Rough figures, taken from calculations and perturbed at random

* monoclinic ZrO2, single O interstitial in the first coordination shell of Ta on the Zr sublattice: approximate HSE06 (remark: Ta_Zr–O_i(-2) is lower with its parts further apart) binding energy of the pair in charge state -2 0.13 eV
* baddeleyite-type HfO2, substitutional yttrium on the hafnium sublattice beside carbon on the oxygen site: approximate HSE06 (remark: C_O–Y_Hf(+5) has rearranged away from the named sites; C_O–Y_Hf(+5) may not be converged; the host may rearrange around C_O(+6); C_O(+6) may not be converged) binding energy associated with C_O(+6) + Y_Hf(-1) → C_O–Y_Hf(+5) 1.52 eV
* HfZrO4 (Pc), F on O's site next to Sc on Hf's site, an ordered alloy: approximate HSE06 neutral-state association energy 5.32 eV
* hexagonal La2O3, single N atom replacing O directly beside the F-on-O substitution: approximate HSE06 binding energy (positive if they attract) (F_O(+1) + N_O(-1) → F_O–N_O(0)) 0.13 eV
* bulk hexagonal BN, single N vacancy immediately neighbouring O substituting for N: approximate HSE06 (remark: O_N–v_N(+1) has rearranged away from the named sites; O_N–v_N can rearrange into a lower defect) binding energy (positive if they attract) (Fermi level at mid-gap) -0.51 eV
* zinc-blende GaP (F-43m), Mg_Ga-V_Ga pair: approximate HSE06 (remark: Mg_Ga–v_Ga can rearrange into a lower defect; v_Ga can rearrange into a lower defect) reaction energy gain for Mg_Ga(-1) + v_Ga(-3) → Mg_Ga–v_Ga(-4) -0.79 eV
* orthorhombic Si2N2O, substitutional carbon on the nitrogen sublattice paired with a phosphorus atom occupying a silicon site: approximate HSE06 pair binding energy (C_N(-1) + P_Si(+1) → C_N–P_Si(0)) 1.05 eV
* cuprite Cu2O, N at a site normally held by O paired with Zn on the Cu sublattice at nearest-neighbour distance: approximate HSE06 Fermi-level-dependent binding energy at the conduction band's bottom 0.1 eV
* 4H-SiC (P63mc), N_C-O_C complex: approximate HSE06 binding energy for N_C(+1) + O_C(+1) → N_C–O_C(+2) -0.29 eV
* 2H-MoS2 (P63/mmc), chlorine at a sulfur site next to a V_S vacancy: approximate HSE06 (remark: Cl_S–v_S(+1) has its parts in two layers) binding energy at E_F = the valence band's top -0.4 eV
* α-quartz SiO2, Cu interstitial and C substituting for Si side by side: approximate HSE06 (remark: the host may rearrange around C_Si–Cu_i(-1); C_Si–Cu_i can rearrange into a lower defect; the host may rearrange around Cu_i(-1)) association energy for C_Si(0) + Cu_i(-1) → C_Si–Cu_i(-1) 1.5 eV
* cubic Sc2O3 (Ia-3), nearest-neighbor pair of an extra, interstitial H atom and a V_Sc vacancy: approximate HSE06 (remark: the host may rearrange around v_Sc–H_i(+1)) reaction energy gain for v_Sc(0) + H_i(+1) → v_Sc–H_i(+1) 1.01 eV
* theta-Al2O3 (C2/m), interstitial H in the first coordination shell of the F-on-O substitution: approximate HSE06 binding energy (positive if they attract) (F_O(-1) + H_i(-1) → F_O–H_i(-2)) 0.23 eV
* wurtzite ZnO (P63mc), complex of lithium on the zinc site and tin on the zinc site: approximate HSE06 (remark: Li_Zn probably holds its hole too weakly here) binding energy for E_F pinned at the conduction band's bottom 0.59 eV
* rhombohedral LaAlO3, F at a site normally held by O immediately neighbouring a single Hf atom replacing Al: approximate HSE06 binding energy of the complex formed via F_O(+1) + Hf_Al(+1) → F_O–Hf_Al(+2) -0.52 eV
* monoclinic Ga2O3, Al on the Ga sublattice as a nearest neighbour of one Ga atom in an interstitial position: approximate HSE06 binding energy (positive if they attract) (Fermi level at the conduction band's bottom) -0.18 eV
* Ge-I, Sb occupying one Ge site in the first coordination shell of a single H interstitial: approximate HSE06 Fermi-level-dependent binding energy at the conduction band's bottom 0.9 eV
* zinc-blende GaAs (F-43m), nearest-neighbor pair of substitutional zinc on the gallium sublattice and nitrogen replacing an arsenic atom: approximate HSE06 energy lowering upon pairing, N_As(0) + Zn_Ga(-1) → N_As–Zn_Ga(-1) 0.57 eV
* zircon-type HfSiO4, substitutional boron on the silicon sublattice next to lanthanum replacing a hafnium atom: approximate HSE06 binding energy (positive if they attract) (B_Si(-1) + La_Hf(-1) → B_Si–La_Hf(-2)) -0.05 eV
* wurtzite AlN, missing Al atom beside a Mg_Al substitution: approximate HSE06 (remark: Mg_Al–v_Al can rearrange into a lower defect; v_Al can rearrange into a lower defect) binding energy (positive if they attract) (Mg_Al(-1) + v_Al(+1) → Mg_Al–v_Al(0)) 0.17 eV
* zinc-blende GaSb, Si on Sb's site next to Zn on Ga's site: approximate HSE06 Fermi-level-dependent binding energy at the valence band's top -0.41 eV
* hexagonal GaN, complex of indium on the gallium site and an extra, interstitial lithium atom: approximate HSE06 equilibrium binding energy at the valence band's top 0.38 eV
* silicon, interstitial H next to interstitial O: approximate HSE06 binding energy with pair and constituents neutral 0.46 eV
* β-Si3N4 (P63/m), C_Si-P_Si complex: approximate HSE06 neutral-state association energy 2.36 eV
* quartz-type GeO2, substitutional Al on the Ge site immediately neighbouring substitutional Si on the Ge site: approximate HSE06 binding energy with the Fermi level at the conduction band's bottom -0.26 eV
* diamond, substitutional N on the C sublattice beside Be at a C site: approximate HSE06 E_B (neutral) 5.02 eV
* zinc-blende SiGe (F-43m), vacancy left by a missing Ge atom paired with P occupying one Ge site at nearest-neighbour distance, an ordered alloy: approximate HSE06 (remark: P_Ge–v_Ge(+1) can rearrange into a lower defect; P_Ge–v_Ge can rearrange into a lower defect; v_Ge(0) can rearrange into a lower defect) energy lowering upon pairing, P_Ge(+1) + v_Ge(0) → P_Ge–v_Ge(+1) -0.09 eV
* bixbyite Y2O3, Si in place of one Y atom beside a F atom occupying an O site: approximate HSE06 binding energy for F_O(-1) + Si_Y(-1) → F_O–Si_Y(-2) 0.97 eV
* fluorite CaF2, F vacancy beside O at a F site: approximate HSE06 defect-pair binding energy for O_F(-1) + v_F(0) → O_F–v_F(-1) 0.09 eV
* alpha-SnO (P4/nmm), In on the Sn site paired with a vacant O site: approximate HSE06 binding energy for In_Sn(-1) + v_O(0) → In_Sn–v_O(-1) -0.68 eV
* crystalline InGaZnO4, with Ga and Zn ordered in rows, complex of Ga on the Zn sublattice and the W-on-In substitution at nearest-neighbour separation: approximate HSE06 complex binding energy for total charge +3 -0.1 eV
* zinc-blende ZnS (F-43m), V_Zn vacancy beside the Zn vacancy: approximate HSE06 (remark: v_Zn–v_Zn(-4) is lower with its parts further apart; v_Zn–v_Zn(-4) may not be converged; v_Zn–v_Zn can rearrange into a lower defect) association energy for v_Zn(-2) + v_Zn(-2) → v_Zn–v_Zn(-4) -2.18 eV